Properties predicted by machine learning for known or invented materials:

ML-DFT-r2SCAN predicts that MgPtF6 (space group R-3m) has an estimated minimum direct band gap of 2.9 eV.

ML-DFT-HSE06 gives O13P3V3 (space group No. 11) an estimated minimum direct band gap of 2.4 eV.

ML-DFT-HSE06 gives ordered CdSe1.5Te0.5 (space group No. 44) an estimated minimum direct band gap of 1.2 eV.

ML-DFT-r2SCAN gives RbBiMoSe5 (space group P3) an estimated minimum direct band gap of 1.0 eV.

ML-DFT-r2SCAN gives FeSiTe (space group P21/c) an estimated minimum direct band gap of 0.8 eV.

ML-DFT-r2SCAN gives AsBaFeO5 (space group No. 15) an estimated minimum direct band gap of 1.7 eV.

ML-r²SCAN+U+rVV10 gives Cu2O3Si (space group No. 59) an estimated minimum direct band gap of 1.4 eV.

ML-r²SCAN+U predicts that Ba2NiO6Te (space group No. 225) has an estimated minimum direct band gap of 2.4 eV.